At the ML-r2SCAN with HSE06's shift level, a-Si16.5Ti9.8Ge6.4Ba1O66.3 (remark: a learned potential made the glass; this method failed a lab check) shows a predicted band gap energy by the Tauc method of 4.75 eV.
At the ML-r2SCAN with HSE06's shift level, InP metallic glass (atomic ratio In:P = 65:35) (remark: a learned potential made the glass; this method failed a lab check) shows a predicted band gap energy by the Tauc method of 0.67 eV.
At the ML-r2SCAN with HSE06's shift level, a-W14.6Ta6.3Ti4.3Ba3.4O71.4 (remark: a learned potential made the glass; this method failed a lab check) shows a predicted band gap energy by the Tauc method of 4.18 eV.
According to ML-r2SCAN with HSE06's shift, a-BiGeTe (atomic ratio Bi:Ge:Te = 32:40:28) (remark: a learned potential made the glass; this method failed a lab check) has a predicted band gap energy by the Tauc method of 0.43 eV.
According to ML-r2SCAN with HSE06's shift, a-Sc18.6Hf14.8Ba4.6O62 (remark: a learned potential made the glass; this method failed a lab check) has a predicted band gap energy by the Tauc method of 5.43 eV.
According to ML-r2SCAN with HSE06's shift, amorphous Cu54Si22Li12P12 oxide (remark: a learned potential made the glass; this method failed a lab check) has a predicted band gap energy by the Tauc method of 4.06 eV.
According to ML-r2SCAN with HSE06's shift, a-Al35.1Zr6.7O42.5N15.7 (remark: a learned potential made the glass; this method failed a lab check) has a predicted band gap energy by the Tauc method of 4.24 eV.
According to ML-r2SCAN with HSE06's shift, amorphous Sb38Ge21Se41 (remark: a learned potential made the glass; this method failed a lab check) has a predicted band gap energy by the Tauc method of 0.61 eV.
At the ML-r2SCAN with HSE06's shift level, a-La24.2Mg19.8O56 (remark: a learned potential made the glass; this method failed a lab check) shows a predicted band gap energy by the Tauc method of 4.93 eV.
At the ML-r2SCAN with HSE06's shift level, a-Al19.6La11.6Hf5.2Si3.6O51N9 (remark: a learned potential made the glass; this method failed a lab check) shows a predicted band gap energy by the Tauc method of 4.69 eV.
According to ML-r2SCAN with HSE06's shift, a-Nb16.5W10.6O72.9 (remark: a learned potential made the glass; this method failed a lab check) has a predicted band gap energy by the Tauc method of 4.00 eV.
According to ML-r2SCAN with HSE06's shift, a-Zr0.82Hf0.18O1.714N0.19 (remark: a learned potential made the glass; this method failed a lab check) has a predicted band gap energy by the Tauc method of 4.02 eV.